Neural-network predictions for materials that may not exist (not calculations)

ScB2 deposited on InAlP2(110) by ML-r2SCAN with HSE06 band edges (remark: this method failed a lab check) -> electron barrier 1.02 eV
PdCoO2(0001)/FeF2(110) Schottky contact by ML-r2SCAN+rVV10 with HSE06 band edges (remark: this method failed a lab check) -> electron barrier 2.27 eV
C9H13N3OSSn (space group P2_1, no. 4) by ML-hybrid DFT (HSE06) -> estimated band gap 3.84 eV
melt-quenched amorphous (HfO2)0.788(Al2O3)0.188(La2O3)0.024 by ML-DFT (r2SCAN) (remark: a learned potential made the glass) -> static dielectric constant 16.5
NbAl5 (space group P6322) by ML-DFT (r2SCAN) (remark: without LO-TO splitting) -> top optical phonon 392 cm-1
C7H11NOS (space group P-1, no. 2), at 300 kelvin by ML-DFT (r2SCAN) -> isotopically pure lattice thermal conductivity 1.48 W/(m K)
SrYCuS3 (space group Pnma, no. 62), Br_S by ML-hybrid DFT (HSE06) (remark: further charges may be stable) -> transition level above valence band (0/-1) 2.40 eV
Ba3SrCa2Te6(101) (space group C2/m, no. 12), from the bulk band edges by ML-r2SCAN+rVV10 -> ionization energy 4.56 eV
YGe deposited on AlAs(001) by ML-DFT (r2SCAN) -> interface energy -0.21 J/m²
Zn2InAl6As7Te2(101) (space group Cmc2_1, no. 36) by ML-DFT (r2SCAN) -> surface energy 0.62 J/m2
AgInHfS3 (space group Cmcm) by ML-DFT (r2SCAN) -> electronic permittivity 10.5
strontium magnesium tantalate (space group P-3m1, no. 164), Ta_Mg by ML-hybrid DFT (HSE06) (remark: further charges may be stable) -> transition level above valence band (+1/0) 4.58 eV
RhTe2 on AlN(000-1) by ML-DFT (r2SCAN) -> interface energy 1.99 J/m²
Mo3Pt on a-SiO2 by ML-DFT (r2SCAN) (remark: a learned potential made the glass) -> unrelaxed work of separation 1.34 J/m²
gallium mononitride (space group P6_3mc, no. 186), Co_i by an ML model of the study of a defect (r2SCAN, against HSE06's band edges) (remark: further charges may be stable) -> defect's formation energy in mid-gap, under the growth that favours it 4.66 eV
Ga6Co3Ge8Pt3 (space group R3, no. 146) by ML-DFT (r2SCAN) -> shear modulus 51 GPa